Surrogate-model predictions for materials that may not exist

| crystal | symmetry | method | result |
|---|---|---|---|
| TlAuUSe<sub>3</sub> | Cmcm, no. 63 | ML-r²SCAN+rVV10 | electron band mass 3.3 m_0 |
| titanium trialuminide/InGaP<sub>2</sub>(110) interface | - | ML-r2SCAN | interfacial energy 0.82 J m⁻² |